Estimates for ideal, clean interfaces

Crystal & Method & Remark & Work of separation W$_{sep}$ [J m-2] \\
\hline
Im-3m Na(100) on Fm-3m Ni(111) & surrogate r2SCAN+rVV10 & - & 1.4 \\
film of tetragonal Mn$_2$Au (110) on tetragonal CoSn$_2$ (100) & surrogate r2SCAN+rVV10 & - & 1.72 \\
film of face-centered cubic Al (100) on cubic GaSb (110) & surrogate r2SCAN+rVV10 & this method failed a lab check: work of separation & 0.95 \\
film of 1T-PtTe$_2$ (0001) on cubic LaPb$_3$ (111) & surrogate r2SCAN+rVV10 & - & 0.84 \\
film of hexagonal Re (10$\bar{1}$1) on cubic YN (100) & surrogate r2SCAN+rVV10 & this method failed a lab check: work of separation & 2.41 \\
Pm-3m NbO(100) on Pnma BaCu2Se2(100) & surrogate r2SCAN+rVV10 & this method failed a lab check: work of separation & 2.7 \\
I4/mcm Ba3SiO5(110) on P2/c GdTaO4(001) & surrogate r2SCAN+rVV10 & - & 1.86 \\
scheelite-type HfGeO$_4$ (001) covered by Os (0001) & surrogate r2SCAN+rVV10 & this method failed a lab check: a work of adhesion's change between two substrates & 1.74 \\
P63/mmc PtSn(10-11) on Fm-3m Mg2Si(111) & surrogate r2SCAN+rVV10 & this method failed a lab check: work of separation & 2.37 \\
Pnma Ni2Si(100) on Fm-3m SrO(100) & surrogate r2SCAN+rVV10 & this method failed a lab check: work of separation & 1.69 \\
C2/m TiO(001) on F-43m BeSe(110) & surrogate r2SCAN+rVV10 & this method failed a lab check: work of separation & 1.22 \\
film of hexagonal WC (10$\bar{1}$0) on cubic LiBr (110) & surrogate r2SCAN+rVV10 & this method failed a lab check: work of separation & 0.35 \\
film of cubic LaMg$_2$ (110) on β-DyH$_2$ (111) & surrogate r2SCAN+rVV10 & - & 1.26 \\
film of apatite Ca$_5$P$_3$O$_{12}$F (0001) on trigonal BaMg$_2$Bi$_2$ (0001) & surrogate r2SCAN+rVV10 & - & 0.91 \\
film of trigonal BaSb$_2$O$_6$ (11$\bar{2}$0) on orthorhombic PtF$_4$ (010) & surrogate r2SCAN+rVV10 & - & 1.27 \\
film of tetragonal BaNb$_4$O$_6$ (001) on CsCl-type PrMg (100) & surrogate r2SCAN+rVV10 & - & 2.4 \\
film of cubic KMgF$_3$ (110) on cubic AlAs (110) & surrogate r2SCAN+rVV10 & - & 1.18 \\
Ni(111) on Al-ended Ti2AlN(0001) (211 MAX structure) & surrogate r2SCAN+rVV10 & this method has passed no lab check, and failed one on pairs that react & 4.45 \\
film of cubic LaMg$_2$ (111) on tetragonal AgInSe$_2$ (103) & surrogate r2SCAN+rVV10 & this method failed a lab check: work of separation & 2.31 \\
film of rhombohedral NaErS$_2$ (10$\bar{1}$4) on B1 LiH (100) & surrogate r2SCAN+rVV10 & - & 0.5 \\
film of cubic RuAl (111) on cubic ZrIr$_3$ (111) & surrogate r2SCAN+rVV10 & - & 4.54 \\
film of tetragonal NaMgAs (101) on hexagonal MoTe$_2$ (0001) & surrogate r2SCAN+rVV10 & - & 0.36 \\
film of L12 TmIn$_3$ (110) on orthorhombic LaGaO$_3$ (001) & surrogate r2SCAN+rVV10 & this method failed a lab check: work of separation & 1.53 \\
film of antifluorite Rh$_2$P (110) on tetragonal Ti$_2$N (210) & surrogate r2SCAN+rVV10 & - & 3.73 \\